Predictions of a model fitted to DFT

[ML-r2SCAN+rVV10] Fm-3m NaCl(100) on Pnma BaCu2Se2(100) (remark: this method failed a lab check): work of separation = 0.5 J/m^2
[ML-r2SCAN+rVV10] Cmc21 MoP2(010) on Cmcm NdCu4S3(010) (remark: this method failed a lab check): work of separation = 1.0 J/m^2
[ML-r2SCAN+rVV10] La₂Pd₂O₅(110) [P4₂/m]/WSe₂(0001) [P6₃/mmc] (remark: this method failed a lab check): work of separation = 0.6 J/m^2
[ML-r2SCAN+rVV10] CoAl(110) [Pm3̄m]/ScPd₂(110) [Fd3̄m] (remark: this method failed a lab check): work of separation = 3.4 J/m^2
[ML-r2SCAN+rVV10] V₂O₅(001) [P2₁/m]/RhSi(100) [P2₁3], coincidence cell 3 (remark: this method failed a lab check): work of separation = 1.2 J/m^2
[ML-r2SCAN+rVV10] Si(100) [Fd3̄m]/CdAs₂O₆(101̄2) [P3̄1m] (remark: this method failed a lab check): work of separation = 2.4 J/m^2
[ML-r2SCAN+rVV10] Fm-3m Cs2GeF6(111) on Pnma SnSe(100) (remark: this method failed a lab check): work of separation = 0.2 J/m^2
[ML-r2SCAN+rVV10] Co₂MnAl(100) [Fm3̄m]/CaZn₂As₂(101̄1) [P3̄m1] (remark: this method failed a lab check): work of separation = 2.1 J/m^2